Crystal; Space group; Case; Functional; Remark; Result
Y5Co2Cu; I4/mcm; -; ML-r2SCAN; -; estimated Eg 0.00 eV
cubic Mg; Im-3m, #229; Fe at infinite dilution; ML-r2SCAN; -; solution energy relative to the elemental solute 0.98 eV
Zn0.1875Cd0.8125Se/In0.4375Al0.5625As0.1875Sb0.8125 heterostructure (substrate: CdS(001)); -; -; ML-HSE06 + SOC; this method failed a lab check; barrier height for holes going from Zn0.1875Cd0.8125Se to In0.4375Al0.5625As0.1875Sb0.8125 -1.43 eV
rhombohedral Ba2In3Ga2P5; R3m, #160; missing Ba atom, under the most favorable growth conditions for the defect; ML-r2SCAN+rVV10 with HSE06 band edges; further charges may be stable; ΔHf (EF = E_VBM + Eg/2) 0.38 eV
tetragonal Ba3Y3Ag2; P4/mmm, #123; -; ML-r2SCAN; -; plasma frequency ωp 2.27 eV
orthorhombic ZrAlFe2Sb3P12; Pmm2, #25; -; ML-HSEsol; -; static dielectric constant ε0 25.9
Nb(110) bonded to Y2Si2O7(111); -; -; ML-r2SCAN+rVV10 with HSE06 band edges; -; ΦBn 1.86 eV
amorphous Hf74Zr18Ta8 oxide; -; -; ML-r2SCAN+rVV10; a learned potential made the glass; Young's modulus E 145 GPa